Calculated results with some random noise added

Formula	Symmetry	Case	Theory	Remark	Result
anatase (TiO2)	-	V_O-V_O pair	approximate HSE06	the host may rearrange around v_O–v_O(+3); at or just beyond a band edge in HSE06	+4/+3 thermodynamic level (from VBM) 3.77 eV
wurtzite GaN	-	Be_Ga-Fe_Ga complex	approximate HSE06	-	location of ε(0/-1) above the valence band edge 0.66 eV
monoclinic HfO2	-	F_i interstitial beside Si substituting for Hf	approximate HSE06	the host may rearrange around Si_Hf–F_i(0); Si_Hf–F_i can rearrange into a lower defect	ε(0/-1) above the valence band maximum 1.09 eV
crystalline InGaZnO4, with Ga and Zn ordered in rows	-	W_In substitution beside a Hf atom occupying an In site	approximate HSE06	-	thermodynamic +3/+2 level above the valence band 1.95 eV
rutile SnO2	P42/mnm	complex of a vacant oxygen site and a vacant tin site	approximate HSE06	the host may rearrange around v_O–v_Sn(+1); v_O–v_Sn can rearrange into a lower defect	+1/-1 level relative to the VBM 1.13 eV
bulk hexagonal BN	-	Mg_B substitution paired with substitutional silicon on the boron sublattice	approximate HSE06	the host may rearrange around Mg_B–Si_B(-1)	ε(0/-1) above the valence band maximum 4.24 eV
α-quartz SiO2	P3221	Hf on Si's site next to interstitial Li	approximate HSE06	the host may rearrange around Hf_Si–Li_i(-1)	transition level for +1/-1 relative to the VBM 6.12 eV
beta-Ga2O3	C2/m	nearest-neighbor pair of Zn at a Ga site and substitutional Be on the Ga sublattice	approximate HSE06	-	transition level above valence band (0/-1) 1.3 eV
zinc-blende ZnSe	-	nearest-neighbor pair of a V_Se vacancy and an Al_Zn substitution	approximate HSE06	the host may rearrange around Al_Zn–v_Se(-1)	transition level above valence band (+1/-1) 2 eV
monoclinic ZrO2	P21/c	titanium at a zirconium site beside substitutional calcium on the zirconium sublattice	approximate HSE06	-	-2/-3 ionization level above the VBM 4.24 eV
cubic diamond (C)	-	Mg atom occupying a C site paired with O in place of one C atom	approximate HSE06	-	location of ε(+1/0) above the valence band edge 1.37 eV
bixbyite Y2O3	-	single F atom replacing O with an empty Y lattice site as its nearest neighbour	approximate HSE06	the host may rearrange around F_O–v_Y(+1)	transition level above valence band (+1/-2) 2.01 eV
HfZrO4	Pc	tantalum atom occupying a hafnium site beside a La_Zr substitution, an ordered alloy	approximate HSE06	-	location of ε(+1/0) above the valence band edge 0.56 eV
hexagonal La2O3	-	complex of Y at a La site and a V_O vacancy	approximate HSE06	-	transition level above valence band (+2/+1) 3.93 eV
bixbyite In2O3	-	Zn on In's site next to a vacancy of In	approximate HSE06	the host may rearrange around Zn_In–v_In(0)	ε(0/-1) above the valence band maximum 1.59 eV
α-Al2O3	-	Y on Al's site next to Zr on Al's site	approximate HSE06	some electrons of Y_Al–Zr_Al(-2) may be the host's own; some electrons of Y_Al–Zr_Al(-3) may be the host's own	-2/-3 charge-state transition energy above the VBM 8.55 eV